ML estimates for materials that may not exist (not first-principles results):

Nb3In/AlGaN2(10-10) metal-semiconductor junction by ML-r2SCAN => interface energy 1.10 J/m²
amorphous Si72Co20Zn8 oxide by ML-r2SCAN (remark: a learned potential made the glass) => static dielectric constant 5.08
Ba-Pd-Ag compound Ba6Pd2Ag (P-31m) by ML-r2SCAN => resistivity at 300 K 48 μΩ cm
amorphous Si–Ge–La–Zr–O (15.3 at.% Si, 10.9 at.% Ge, 4.1 at.% La, 3.7 at.% Zr and 66 at.% O) by ML-r²SCAN+rVV10 (remark: a learned potential made the glass) => Young's modulus 64 GPa